Estimated by a model fitted to DFT

{"compound": "MgO", "space_group": "Fm-3m", "system": "vacancy on the Mg site paired with a Cl interstitial", "method": "surrogate HSE06", "remark": "shallow levels aren't counted", "+1/0 level, VBM-referenced [eV]": 0.63}
{"compound": "β-Ga2O3", "system": "single F interstitial in the first coordination shell of In substituting for Ga", "method": "surrogate HSE06", "remark": "shallow levels aren't counted", "+1/0 ionization level above the VBM [eV]": 0.48}